Surrogate-model predictions

tetragonal YVO$_{4}$(100) on rhombohedral Bi$_{2}$Se$_{3}$(0001) by estimated r2SCAN+rVV10 => work of separation 0.28 J/m^2
Cmcm HfSi2(010) on Pnma NiGe(001) by estimated r2SCAN+rVV10 => work of separation 2.98 J/m^2
rhombohedral GeTe(11$\bar{2}$0) on tetragonal RbN$_{3}$(112) by estimated r2SCAN+rVV10 => work of separation 0.38 J/m^2
R-3m MoB2(10-14) on Pm-3m HoTl(111) by estimated r2SCAN+rVV10 => work of separation 2.57 J/m^2
hexagonal TaS$_{2}$(0001) on orthorhombic Ru$_{2}$Si(010) by estimated r2SCAN+rVV10 => work of separation 1.72 J/m^2
orthorhombic Cu$_{2}$MgSiSe$_{4}$(010) on cubic CdF$_{2}$(111) by estimated r2SCAN+rVV10 => work of separation 0.5 J/m^2
Fm-3m Co(110) on Pnma BaCu2Se2(001) by estimated r2SCAN+rVV10 (remark: this method failed a lab check: work of separation) => work of separation 2.68 J/m^2
rhombohedral YOF(0001) on cubic Ag$_{2}$MoO$_{4}$(111) by estimated r2SCAN+rVV10 => work of separation 0.6 J/m^2
hexagonal Re(0001) on tetragonal TaTe$_{4}$(100) by estimated r2SCAN+rVV10 => work of separation 1.32 J/m^2
P63/mcm Y5Ge3(10-10) on P-62m SrAs(10-10) by estimated r2SCAN+rVV10 (remark: this method failed a lab check: work of separation) => work of separation 2.4 J/m^2
hexagonal Re(10$\bar{1}$0) on orthorhombic CaSO$_{4}$(001) by estimated r2SCAN+rVV10 (remark: this method failed a lab check: work of separation) => work of separation 0.65 J/m^2
hexagonal BaAg$_{5}$(11$\bar{2}$1) on cubic HoHg(100) by estimated r2SCAN+rVV10 => work of separation 2.19 J/m^2
TaN(10$\bar{1}$0) (P$\bar{6}$m2) on orthorhombic PdSi(011) by estimated r2SCAN+rVV10 => work of separation 1.52 J/m^2
Fm-3m SrCl2(111) on Cccm SrGa2Te4(010) by estimated r2SCAN+rVV10 => work of separation 0.27 J/m^2
orthorhombic Cr$_{3}$C(010) on tetragonal CuAu(110) by estimated r2SCAN+rVV10 => work of separation 4.1 J/m^2
hexagonal Ti$_{3}$Al(20$\bar{2}$1) on orthorhombic PtSi(011) by estimated r2SCAN+rVV10 => work of separation 3.53 J/m^2
cubic VTc(111) on tetragonal Zr$_{3}$GeO$_{8}$(001) by estimated r2SCAN+rVV10 (remark: this method failed a lab check: work of separation) => work of separation 2.52 J/m^2
cubic ScPd$_{3}$(100) on cubic GaAs(100) by estimated r2SCAN+rVV10 (remark: this method failed a lab check: work of separation) => work of separation 2.82 J/m^2
hexagonal MoP(10$\bar{1}$0) on hexagonal BaAgP(10$\bar{1}$0) by estimated r2SCAN+rVV10 (remark: this method failed a lab check: work of separation) => work of separation 1.1 J/m^2
cubic Ir(111) on cubic Ge(111) by estimated r2SCAN+rVV10 (remark: this method failed a lab check: work of separation) => work of separation 3.04 J/m^2
tetragonal Mo$_{2}$B(101) on hexagonal SrPd$_{5}$(10$\bar{1}$0) by estimated r2SCAN+rVV10 => work of separation 4.24 J/m^2
Pd(001)/ZnO(11$\bar{2}$0) interface by estimated r2SCAN+rVV10 (remark: this method failed a lab check: a work of adhesion's change between two substrates) => work of separation 1.54 J/m^2
rhombohedral CsICl$_{2}$(10$\bar{1}$1) on cubic CaTe(100) by estimated r2SCAN+rVV10 => work of separation 0.72 J/m^2
P63mc BeO(10-10) on P4/nmm NaMgAs(001) by estimated r2SCAN+rVV10 => work of separation 0.79 J/m^2